Estimated by a model fitted to DFT

compound  functional  ideal work of separation (W_sep) [J/m^2]
Pd₁₃Te₃(111) [Fd3̄m]/LuRh₂(111) [Fd3̄m] interface  ML-estimated r2SCAN+rVV10  4.02
molybdenum diphosphide (010) [Cmc2₁]/diiridium phosphide (111) [Fm3̄m] interface  ML-estimated r2SCAN+rVV10  2.49
cadmium sulfide (110) [F4̄3m]/germanium dioxide (110) [P4₂/mnm] interface  ML-estimated r2SCAN+rVV10  0.39
copper zinc germanium sulfide (110) [I4̄2m]/copper aluminum disulfide (110) [I4̄2d] interface  ML-estimated r2SCAN+rVV10  0.91